{"formula": "F-43m InP(110) on P-3m1 Mg3Sb2(10-11)", "xc": "ML-r²SCAN+rVV10 with HSE06 band edges", "valence offset (film less substrate) [eV]": -0.9}
{"formula": "rock-salt MgO(100) with a tetragonal PrSF(001) overlayer", "xc": "ML-r²SCAN+rVV10 with HSE06 band edges", "remark": "4f levels left out", "valence offset (film less substrate) [eV]": -0.5}
{"formula": "cubic ZnGa2O4(110) with a hexagonal Si3N4(11-20) overlayer", "xc": "ML-r²SCAN+rVV10 with HSE06 band edges", "valence offset (film less substrate) [eV]": 1.3}
{"formula": "cubic C(111) with a cubic BeSe(111)A overlayer, lattice match 4", "xc": "ML-r²SCAN+rVV10 with HSE06 band edges", "valence offset (film less substrate) [eV]": -0.1}
{"formula": "orthorhombic Zn2SnO4(010) [spinel (110)] with a cubic K2O(110) overlayer", "xc": "ML-r²SCAN+rVV10 with HSE06 band edges", "valence offset (film less substrate) [eV]": 1.1}
{"formula": "rhombohedral AgScO2(01-12) with an orthorhombic ZnSb(001) overlayer", "xc": "ML-r²SCAN+rVV10 with HSE06 band edges", "valence offset (film less substrate) [eV]": 2.2}
{"formula": "trigonal Nd2O2Se(01-11) with a cubic NaBr(100) overlayer, lattice match 2", "xc": "ML-r²SCAN+rVV10 with HSE06 band edges", "remark": "4f levels left out", "valence offset (film less substrate) [eV]": -1.9}
{"formula": "cubic InP(100) with an orthorhombic Ca2Ge(100) overlayer", "xc": "ML-r²SCAN+rVV10 with HSE06 band edges", "valence offset (film less substrate) [eV]": 0.8}
{"formula": "I4/mcm RbN3(100) on I41/a CaMoO4(101)", "xc": "ML-r²SCAN+rVV10 with HSE06 band edges", "valence offset (film less substrate) [eV]": 1.2}
{"formula": "tetragonal BaTiO3(110) with a monoclinic Ga2O3(100) overlayer", "xc": "ML-r²SCAN+rVV10 with HSE06 band edges", "valence offset (film less substrate) [eV]": 0.1}
{"formula": "cubic GaN(110) with a tetragonal CdAs2(100) overlayer", "xc": "ML-r²SCAN+rVV10 with HSE06 band edges", "valence offset (film less substrate) [eV]": 1.6}
{"formula": "cubic SrTiO3(110) with a trigonal BiPO4(0001) overlayer", "xc": "ML-r²SCAN+rVV10 with HSE06 band edges", "valence offset (film less substrate) [eV]": -0.5}
{"formula": "trigonal Pd3P2S8(0001) with a cubic Cs2TeBr6(111) overlayer", "xc": "ML-r²SCAN+rVV10 with HSE06 band edges", "valence offset (film less substrate) [eV]": 0.7}
{"formula": "cubic InSb(110) with a rhombohedral Ba3W2O9(11-20) overlayer", "xc": "ML-r²SCAN+rVV10 with HSE06 band edges", "valence offset (film less substrate) [eV]": -2.5}
{"formula": "rhombohedral Bi2GeTe4(0001) with a cubic PbTe(111) overlayer", "xc": "ML-r²SCAN+rVV10 with HSE06 band edges", "valence offset (film less substrate) [eV]": 0.7}
{"formula": "orthorhombic BaCu2Se2(101) with a hexagonal AgCoO2(10-10) overlayer, lattice match 2", "xc": "ML-r²SCAN+rVV10 with HSE06 band edges", "valence offset (film less substrate) [eV]": -1.4}
{"formula": "orthorhombic InS(010) with a tetragonal SnO(001) overlayer, lattice match 3", "xc": "ML-r²SCAN+rVV10 with HSE06 band edges", "valence offset (film less substrate) [eV]": 1.2}
{"formula": "wurtzite-stannite Cu2MgSiSe4(010) with a cubic RbF(100) overlayer", "xc": "ML-r²SCAN+rVV10 with HSE06 band edges", "valence offset (film less substrate) [eV]": -3.0}
{"formula": "monoclinic Ta2O5(100) with a tetragonal Sr3Ti2O7(001) overlayer", "xc": "ML-r²SCAN+rVV10 with HSE06 band edges", "valence offset (film less substrate) [eV]": 0.5}
{"formula": "Cmc21 SrBi2Ta2O9(100) on Cm InGa3N4(010) [wurtzite (11-20)]", "xc": "ML-r²SCAN+rVV10 with HSE06 band edges", "valence offset (film less substrate) [eV]": -1.2}
{"formula": "cubic AlP(110) with a tetragonal ZnF2(100) overlayer", "xc": "ML-r²SCAN+rVV10 with HSE06 band edges", "valence offset (film less substrate) [eV]": -4.2}
{"formula": "monoclinic ScAl3N4(010) [wurtzite (11-20)] with a cubic ScAuSn(110) overlayer", "xc": "ML-r²SCAN+rVV10 with HSE06 band edges", "valence offset (film less substrate) [eV]": 2.9}
{"formula": "orthorhombic Zn2SnO4(010) [spinel (110)] with a cubic PbSe(100) overlayer", "xc": "ML-r²SCAN+rVV10 with HSE06 band edges", "valence offset (film less substrate) [eV]": 2.3}
{"formula": "orthorhombic MoO3(100) with a tetragonal BaO2(001) overlayer", "xc": "ML-r²SCAN+rVV10 with HSE06 band edges", "valence offset (film less substrate) [eV]": 2.1}